# Neural-network predictions for materials that may not exist (not calculations)

| compound | space group | case | method | estimated surface band gap [eV] |
|---|---|---|---|---|
| trigonal Au₂F₉Sc | P3̄m1, trigonal | (011̄1) surface plane | ML-r2SCAN+U | 1.32 |
| monoclinic As₂Mg₂O₇ | C2/m, monoclinic | (110) surface plane | ML-r2SCAN+U | 4.10 |